Neural-network predictions for known or invented materials (not calculations).

We ran ML-r2SCAN meta-GGA on MgZr4ScN6 (P2) and found that its plasma frequency is 5.08 eV.

When Hf5V6Mo4Pd20 (#12) is calculated with ML-r2SCAN meta-GGA, the plasma frequency is 2.06 eV.

When Pd2SnTe (P-6m2) is calculated with ML-r2SCAN meta-GGA, the plasma frequency is 5.40 eV.

When CrCoB8 (P2/m) is calculated with ML-r2SCAN meta-GGA, the plasma frequency is 2.65 eV.

We ran ML-r2SCAN meta-GGA on Ti5Nb8CrC9 (R3) and found that its plasma frequency is 2.23 eV.

When Zr9Sc3Al15Fe2Co6Bi5 (#8) is calculated with ML-r2SCAN meta-GGA, the plasma frequency is 1.48 eV.

When Sc3AlIn15Cu2Sn18 (#99) is calculated with ML-r2SCAN meta-GGA, the plasma frequency is 4.15 eV.

When Ca2Au3Zn4Ge (P-4m2) is calculated with ML-r2SCAN meta-GGA, the plasma frequency is 4.98 eV.

We ran ML-r2SCAN meta-GGA on HfV2Ga7Ni (C2/m) and found that its plasma frequency is 2.60 eV.

When NdCuP (#194) is calculated with ML-r2SCAN meta-GGA, the plasma frequency is 3.20 eV.

We ran ML-r2SCAN meta-GGA on BaMg3Pt (Pm-3m) and found that its plasma frequency is 3.53 eV.

When LaIr2SnSb (#129) is calculated with ML-r2SCAN meta-GGA, the plasma frequency is 3.56 eV.

We ran ML-r2SCAN meta-GGA on Sr2Co2P2N (#12) and found that its plasma frequency is 2.27 eV.

We ran ML-r2SCAN meta-GGA on TbHo2Mn3Si3 (P1) and found that its plasma frequency is 1.18 eV.

When Cr2Ru2Al (#15) is calculated with ML-r2SCAN meta-GGA, the plasma frequency is 2.03 eV.

We ran ML-r2SCAN meta-GGA on Sr2Hf3GeNb4 (#115) and found that its plasma frequency is 3.02 eV.